To the reader: each result here is what a machine-learned model estimates the named functional would give, not a calculation or measurement. Some random noise has been added.

We consider Sb (0001)/Ta$_{2}$O$_{5}$ (100) with Ti at a coverage of 0.86 ML between film and substrate (remark: not checked against measurements), for which the ML-r²SCAN separation energy per unit area (after relaxation, impurity kept on the side that minimizes the energy) is about 0.8 J m⁻².
Next is the TiAl (101)/ZrO2-terminated BaZrO$_{3}$ (001) boundary decorated with 8.0 atoms/nm² of B (remark: not checked against measurements), where ML-r²SCAN puts the relaxed separation energy per unit area at 1.2 J m⁻².
For a system consisting of interstitial W held at a single TeV defect in silicon, the ML-HSE06 sequential binding energy (energy with which the preformed neutral cluster holds one further neutral interstitial) is about 3.5 eV.
Next is a single N interstitial at the buried interface of RhSi (FeSi type)-covered Ge (100) (remark: an idealized interface), where ML-r²SCAN puts the solute segregation energy (energy with the dopant at its preferred interface site less that with it in the semiconductor) at about -2.21 eV.
What does ML-r²SCAN+rVV10 give for the work of separation after relaxation of the interface between Ru (0001) and SnO$_{2}$ (110) containing 3.1 atoms of N per square nanometre (remark: this method failed a lab check: a work of adhesion's change between two substrates)? about 1.8 J m⁻².
Based on ML-HSE06, the cumulative binding energy for a vacancy decorated with two P and one In on adjacent substitutional sites in Si (remark: all defects neutral) is estimated at about 5.27 eV.
If ML-HSE06 is used for the Ni_Ga-Hf_i complex in zinc-blende gallium monoarsenide (F-43m), the resulting complex binding energy (> 0 is attractive) for neutral pair from neutral constituents is 2.0 eV.
With exchange and correlation described by ML-r²SCAN, the impurity-modified work of separation for Sn (100) in contact with ZrN (001) across an interface containing 0.75 ML of H (remark: not checked against measurements) is about 0.5 J m⁻².
The ML-HSE06 result for the pair binding energy (positive = bound) for neutral pair from neutral constituents of Bi on O's site next to Re on Zn's site in InGaZnO4 (P2/m, an ordered alloy) is 1.34 eV.
For the interface between TiN (001) and polar orthorhombic hafnia-type ZrO$_{2}$ (210) containing a sheet density of 1.2e15 N atoms per cm² (remark: not checked against measurements), ML-r²SCAN gives the relaxed separation energy per unit area as about 0.01 J m⁻².
Based on ML-r²SCAN, the work of separation (relaxed, with the impurity staying on whichever surface gives the lower energy) for a film of Li (110) on Mo$_{2}$C (111) with Cl at 0.92 monolayer coverage at the interface (remark: not checked against measurements) is estimated at about 0.7 J m⁻².
Here the stepwise interstitial binding energy for an interstitial Ni atom held at the C4V complex in diamond cubic silicon (remark: all defects neutral) is given by ML-HSE06 as 1.8 eV.
For Au on Si's site next to vanadium on Si's site in beta-Si3N4 (P63/m), we find the ML-HSE06 binding energy of the complex for neutral defects (positive means attraction) to be about 4.7 eV.
We consider the Ir (fcc)/Si (100) heterointerface hosting the Ge-on-Si substitution (remark: an idealized interface), for which the ML-r²SCAN segregation energy per dopant atom is 0.0 eV.
In the ML-HSE06 description of As on Ge's site next to interstitial Pd in diamond-cubic Ge (Fd-3m), the complex binding energy for neutral defects (> 0 is attractive) is 0.54 eV.
The ML-HSE06 prediction for the binding energy (positive if they attract) (between neutral defects) of an As-on-Si substitution next to an O monovacancy in ZrSiO₄ (I4₁/amd) is 2.98 eV.
Based on ML-HSE06, the neutral-interstitial binding energy for a single P4V defect in diamond-cubic germanium with one Cl atom in an interstitial position attached is estimated at about 1.9 eV.
The short answer is that the ML-HSE06 interstitial-to-cluster binding energy for the Ta_i defect held at the vacancy-centred Sb3V cluster in diamond cubic Si (remark: all defects neutral) is 2.2 eV.
